A fitted model's guesses for materials that may not exist.

ML-DFT (r2SCAN) run on LiAgMoO4 in Pnma finished: mean electron effective mass = 1.69 m_e